Learned estimates of DFT results for known or invented materials (not simulated directly)

YTi6SnGeAuO2 (Cm) / ML-HSE06 / predicted band gap E_g 0.00 eV
Co7 Ge1 (Fm-3m), (110) slab / ML-r2SCAN / work function 4.47 eV